| formula | symmetry | system | functional | remark | result |
|---|---|---|---|---|---|
| Te(10-10) on a SnF4(001) substrate | - | - | ML-r2SCAN+rVV10 with HSE06 band edges | - | valence offset (film less substrate) 5.59 eV |
| CuGaGe2Si4 | I-4 | - | ML-HSE06 with spin-orbit coupling | - | estimated band gap 0.73 eV |
| UNiIn4 | P-62m | In and Ni on each other's sites, charge: 0 | ML-DFT-r2SCAN | - | energy to exchange two nearby atoms 1.49 eV |
| Rb2Hf6O13 | C2/m | - | ML-DFT-HSE06 | - | electronic permittivity 3.53 |
| La0.5Bi0.5Ga0.5In0.5O3/PbZr0.25Ge0.75O3 interface grown on Sr0.5Pb0.5SnO3(001) | - | - | an ML model of a dielectric-dependent hybrid with spin–orbit coupling | this method failed a lab check | electron barrier from the first layer into the second -0.68 eV |
| GeS monolayer supported on HfSiS | - | - | ML-r2SCAN+rVV10 | - | unrelaxed work of separation 0.32 J/m² |
| KMnF4 | P2_1/c | neutral vacancy on the Mn sublattice, μ_Mn at the Mn-rich limit | ML-r2SCAN+U | - | formation energy 8.68 eV |
| Gd3Pt | Pnma | - | ML-r2SCAN+rVV10 | - | bulk modulus 56 GPa |